# Estimates from a network trained on simulations (not first-principles results)

Crystal, Symmetry, Method, Refractive index at 589 nm (E ⊥ c)
Sr3NiO4, #167, ML-r²SCAN+U shifted to the HSE06 gap, 1.93
CaScCr2O8, #119, ML-r²SCAN+U shifted to the HSE06 gap, 2.30
ordered K0.4Na0.4Li2.2As0.1P0.9, #187, ML-r²SCAN+rVV10 shifted to the HSE06 gap, 2.80
Ag4CdV5O15Cl, #75, ML-r²SCAN shifted to the HSE06 gap, 2.42
AlSiS3, #148, ML-r²SCAN+rVV10 shifted to the HSE06 gap, 2.68
Cs3IrO3, #148, ML-r²SCAN shifted to the HSE06 gap, 1.99
Sr9W4O21, #167, ML-r²SCAN shifted to the HSE06 gap, 2.04
CaFe(CO3)2, #148, ML-r²SCAN+U shifted to the HSE06 gap, 1.79
BaCu2S2, #164, ML-r²SCAN shifted to the HSE06 gap, 3.05
RbYIn2Cl6, R-3, ML-r²SCAN+rVV10 shifted to the HSE06 gap, 1.90
Ag3Bi3HfS8, #166, ML-r²SCAN shifted to the HSE06 gap, 4.54
ordered Na0.125Li0.875PrS2, #166, ML-r²SCAN+rVV10 shifted to the HSE06 gap, 2.49
Ca4ZrO6, R-3c, ML-r²SCAN shifted to the HSE06 gap, 1.93
Ba3SnGe2F16, P-31c, ML-r²SCAN shifted to the HSE06 gap, 1.58
La4PaTa3Mn4O24, #149, ML-r²SCAN+U shifted to the HSE06 gap, 2.26
KAcMgPdF8, #146, ML-r²SCAN shifted to the HSE06 gap, 1.52
Ra2YNbO6, #166, ML-r²SCAN+U shifted to the HSE06 gap, 2.11
CsCoO2, #194, ML-r²SCAN+U shifted to the HSE06 gap, 2.23
KFeAs, #129, ML-r²SCAN+rVV10 shifted to the HSE06 gap, 4.27
Cd2Sb3AsS8, #96, ML-r²SCAN+rVV10 shifted to the HSE06 gap, 3.59
BaTiV2O8, #164, ML-r²SCAN shifted to the HSE06 gap, 2.11
LiBaP, P-6m2, ML-r²SCAN+rVV10 shifted to the HSE06 gap, 3.38
Rb2K2CdSb2, #166, ML-r²SCAN+rVV10 shifted to the HSE06 gap, 2.53
NaRbTcCl6, #163, ML-r²SCAN+rVV10 shifted to the HSE06 gap, 1.81
KTl2NbS4, #121, ML-r²SCAN+rVV10 shifted to the HSE06 gap, 2.71
CsMg2S3, #166, ML-r²SCAN shifted to the HSE06 gap, 2.12
FrFe(SeS4)2, #148, ML-r²SCAN+U shifted to the HSE06 gap, 3.37
K2CoAgH6, #164, ML-r²SCAN shifted to the HSE06 gap, 1.78
CsPb2IO6, R3, ML-r²SCAN shifted to the HSE06 gap, 2.12
KRb8Ga3Sn3F24, #123, ML-r²SCAN shifted to the HSE06 gap + spin-orbit coupling, 1.59
Ca2FeS3, #164, ML-r²SCAN shifted to the HSE06 gap, 2.42
CsGa(CO3)2, #148, ML-r²SCAN shifted to the HSE06 gap, 1.70